Machine-learning estimates for known or invented materials:

- Pb2HgO2Cl2 [C2/m]: ML-r2SCAN and r2SCAN+rVV10 electronic permittivity 4.99
- CoAsTe [P213]: ML-r2SCAN electronic permittivity by r2SCAN 24.3